Approximate values from a learned model for possibly hypothetical materials.

monoclinic TmLuO₂(O₂) (P2/m, No. 10)
functional: ML-r²SCAN
electron effective mass: 1.4 m_e

trigonal Sr₃HfTiGeO₉ (P3m1, No. 156)
functional: ML-r²SCAN
electron effective mass: 1.6 m_e

trigonal SrLa₄Si₃O₁₃ (P-3, No. 147)
functional: ML-r²SCAN
electron effective mass: 10 m_e

cubic Sn₂FeAl₃O₈ (Pn-3m, No. 224)
functional: ML-r²SCAN
electron effective mass: 14 m_e

AgGeF5 (C2/c)
functional: ML-r²SCAN
electron effective mass: 0.6 m_e

tetragonal Al₂PI₃ (I-42d, No. 122)
functional: ML-r²SCAN+rVV10
electron effective mass: 0.5 m_e

triclinic N₂₆H₄₆O₄ (P-1, No. 2)
functional: ML-r²SCAN+rVV10
electron effective mass: 1.5 m_e

TlIn3Te5 (R32)
functional: ML-r²SCAN+rVV10
electron effective mass: 0.6 m_e

rhombohedral ScHBrCl (R3m, No. 160)
functional: ML-r²SCAN+rVV10
electron effective mass: 3 m_e

monoclinic ordered Zr₀.₅Ti₀.₅RuSb (Pm, No. 6)
functional: ML-r²SCAN
electron effective mass: 0.8 m_e

rhombohedral LuScBi₂Te₆ (R3m, No. 160)
functional: ML-r²SCAN
electron effective mass: 1.2 m_e

tetragonal KNaWO₂F₄ (P4/nmm, No. 129)
functional: ML-r²SCAN
electron effective mass: 10 m_e